Machine-learning estimates, not calculations

When NaCl-type ThP (100)/tetragonal CoGa3 (001) is calculated with ML-estimated r2SCAN+rVV10, the work of separation is 2.1 J m-2.

When cubic TiN (100)/hexagonal Pt2Si3 (0001) is calculated with ML-estimated r2SCAN+rVV10, the work of separation is 1.52 J m-2.

We ran ML-estimated r2SCAN+rVV10 on face-centered cubic Au (111)/tetragonal CuAu (001) and found that its work of separation is 3.03 J m-2.

We ran ML-estimated r2SCAN+rVV10 on Ca (111) on a corundum-type Ga2O3 (0001) substrate (remark: this method failed a lab check: a work of adhesion's change between two substrates) and found that its work of separation is 2.51 J m-2.

We ran ML-estimated r2SCAN+rVV10 on orthorhombic Pt3Ge2 (001)/monoclinic Ba2Bi2O5 (100) (remark: this method failed a lab check: work of separation) and found that its work of separation is 0.95 J m-2.

We ran ML-estimated r2SCAN+rVV10 on P63/mmc Ta2AlC(0001) on Pbcn W2C(010) and found that its work of separation is 5.71 J m-2.

When orthorhombic HfSi2 (010)/hexagonal YCu5 (0001) is calculated with ML-estimated r2SCAN+rVV10, the work of separation is 3.48 J m-2.

We ran ML-estimated r2SCAN+rVV10 on orthorhombic Al4CO4 (110)/trigonal Se (10-10) and found that its work of separation is 0.55 J m-2.